Estimates, from a fitted model

Each compound, then its ML-estimated Debye temperature [K]
Y3B5O12: 760
Os0.17Ru0.83: 520
CsZn2As2: 230
Nb0.87Hf0.13: 240
CaGaH3B4O10: 520
CsMg2Nb3O10: 410
Rb2HgP2S7: 180
TiNbTaO3: 490
Ce2Sn5Co5Ni: 310
Ti0.8064V0.0336Zr0.22Al0.94: 490
YbCeSn3: 200
potassium tetrabromomercurate(II): 110
Li3LuTi2O7: 540
SrPtTaO6 (P312): 320
Pd0.9B0.1: 270
triclinic rhodium tribromide (#2): 160
AlFe2C: 550
Ti3Al0.49Ga0.51: 460
AgGa3As2Te2: 240
AsLuNi: 310
GaMnIr: 300
MoIr2Si: 320
VFe1.92N0.08Si: 590
BiRu: 200
Al7In2Sb3As6: 310
Ho2ZrTi3Si5B2: 500
Lu2ZrCoPd3P4: 310
CaPt3: 260
Tb4Mn3Cr2Si3O18: 500
PrMnGa: 240
hexagonal ScSbP (#189): 330
Er26Sr8Si9: 210